Surrogate-model predictions

Q: What does ML-predicted r²SCAN+rVV10 give for P63/mmc Re(0001) deposited on Pm-3m YbPd(111)?
A: The W_sep is 3.2 J m⁻².

Task: estimate the ML-predicted r²SCAN+rVV10 result for Fm-3m ScSb(100) deposited on C2/m TaSb2(20-1).
Answer: W_sep 0.78 J m⁻²

Q: What does ML-predicted r²SCAN+rVV10 give for Bi(0001) on TiO2-terminated BaTiO3(001) (remark: this method failed a lab check: a work of adhesion's change between two substrates)?
A: The W_sep is 0.48 J m⁻².

Task: estimate the ML-predicted r²SCAN+rVV10 result for P-3m1 Co2AlSi2(01-11) deposited on Fd-3m NdPt2(110).
Answer: W_sep 3.09 J m⁻²